These calculated values have been blurred a little, so none is exact.

What does approximate r2SCAN meta-GGA give for the binding energy (isolated defects minus complex) for La_Hf⁻ + Sc_Hf⁻ -> (La_Hf–Sc_Hf)²⁻ of the Sc_Hf–La_Hf center in ferroelectric orthorhombic HfO2? -0.03 eV.
The approximate HSE06 hybrid DFT number for the E_CBM - E(0/-) of the point defect Va_O in θ-Al2O3 is about 0.42 eV.
Applied to an orthorhombic SrBi2Ta2O9(100)/spinel Co3O4(100) heterostructure, approximate r2SCAN+rVV10 with HSE06 band edges gives the electron barrier from Co3O4 into SrBi2Ta2O9 as -0.23 eV.
For reference, the approximate HSE06 with spin–orbit coupling electron barrier height shift for the P-doped a-Ti0.50Si0.50/Si contact (sample 14, dopant on Si site 11 in the film, coordination 8 Ti + 1 Si) is 0.05 eV.
The ΔE (interface interstitial minus main interface site) that approximate HSE06 hybrid DFT assigns to N_Ge or N_Si at the Si0.5Ge0.5/Ge(001) heterointerface (1.55×10¹⁴ cm⁻²) (remark: another sort of site lies lower; the alloy is an ordered stand-in) is about -0.9 eV.
Going by approximate HSE06 hybrid DFT, the binding energy (isolated defects minus complex) for Fermi energy at the conduction band edge for the F_O–F_O center in β-Ga2O3 should be -0.32 eV.
System: a Ta2B/Ga2AsP(110) Schottky junction (remark: this method failed its lab check); functional: approximate r2SCAN with HSE06 band edges; Schottky barrier to the valence band: about 0.70 eV.
As for the In-on-Si defect in atomic layer 3 (site 2, next to 4 Si atoms) of the Si/amorphous Ti0.50Si0.50 junction, sample 17, the electron barrier height shift with approximate r2SCAN (VASP, relaxed, spin orbit: False) comes out at about 0.2 eV.
We consider the Va_O–Al_Hf center in HfO2 (Pca21, #29), for which the approximate PBE0 E(2+/+) - E_VBM is about 1.18 eV.
The value we adopt for the approximate r2SCAN meta-GGA binding energy (isolated defects minus complex) for N_O⁰ + Zn_Sn⁰ -> (N_O–Zn_Sn)⁰ of the Zn_Sn–N_O center in tetragonal rutile SnO2 is 1.30 eV.
Our approximate HSE06 hybrid DFT estimate of the partition energy E_part (in In0.5Al0.5P − in In0.5Ga0.5P) for F as an interstitial at the interface of In0.5Al0.5P on In0.5Ga0.5P(001) (1.55×10¹⁴ per cm²) is -0.6 eV.
Q: What is the approximate r2SCAN meta-GGA impurity segregation energy (interface minus bulk Al0.5Ga0.5As) for the B-on-Al or B-on-Ga substitutional defect at the interface of Al0.5Ga0.5As on (001) GaAs (0.78×10¹⁴ cm⁻²)? A: -0.1 eV.
The approximate HSE06 hybrid DFT binding energy (isolated defects minus complex) for neutral pair from neutral constituents for the H_i–Al_Hf center in HfO2 (Pca21, #29) is about 5.3 eV.
